Within ML-r2SCAN+rVV10, Tl<sub>8</sub>Y<sub>2</sub>Ba<sub>2</sub>Se<sub>17</sub> in P312, no. 149 is found to have an estimated smallest direct gap of 0.8 eV. Within ML-r2SCAN+U, Os<sub>2</sub>CaO<sub>6</sub> in Immm, no. 71 is found to have an estimated smallest direct gap of 0.6 eV. Within ML-HSE06, Al<sub>2</sub>Mg<sub>3</sub>Se<sub>6</sub> in R-3m, no. 166 is found to have an estimated smallest direct gap of 2.0 eV. Within ML-HSE06, MnTi<sub>2</sub>O<sub>6</sub> in P321, no. 150 is found to have an estimated smallest direct gap of 3.3 eV. Sr6La3Ta5Te2O29 in Cc was studied in ML-r²SCAN, where its estimated smallest direct gap equals 3.6 eV. Within ML-r²SCAN, ZrMgSb<sub>2</sub>O<sub>8</sub> in Immm, no. 71 is found to have an estimated smallest direct gap of 2.4 eV. Within ML-r²SCAN, SrLi<sub>2</sub>P<sub>2</sub>O<sub>7</sub> in C2/c, no. 15 is found to have an estimated smallest direct gap of 6.3 eV. Within ML-r²SCAN, RuScCo<sub>2</sub>O<sub>6</sub> in C2/m, no. 12 is found to have an estimated smallest direct gap of 0.4 eV. Within ML-r2SCAN+rVV10, PbV<sub>2</sub>Na<sub>4</sub>Se<sub>8</sub> in P2<sub>1</sub>2<sub>1</sub>2<sub>1</sub>, no. 19 is found to have an estimated smallest direct gap of 1.3 eV. LiMoAsS in P63mc was studied in ML-r2SCAN+rVV10, where its estimated smallest direct gap equals 1.4 eV. C<sub>8</sub>H<sub>7</sub>BrO<sub>2</sub>Ru in P-1, no. 2 was studied in ML-HSE06, where its estimated smallest direct gap equals 4.0 eV. CuFe2GeC2O4F12 in C2/c was studied in ML-HSE06, where its estimated smallest direct gap equals 4.2 eV. Within ML-r2SCAN+rVV10, Bi<sub>2</sub>Hf<sub>2</sub>S<sub>7</sub> in Cmc2<sub>1</sub>, no. 36 is found to have an estimated smallest direct gap of 1.6 eV. Within ML-r²SCAN, Ag3Sn2(PO4)2Cl3 in C2/m is found to have an estimated smallest direct gap of 2.8 eV. Within ML-HSE06, C<sub>6</sub>F<sub>18</sub>MnHgN<sub>4</sub>Se<sub>5</sub>Sb<sub>2</sub> in P-1, no. 2 is found to have an estimated smallest direct gap of 2.5 eV. Ba<sub>2</sub>K<sub>2</sub>SeS<sub>2</sub> in R-3m, no. 166 was studied in ML-HSE06, where its estimated smallest direct gap equals 3.4 eV.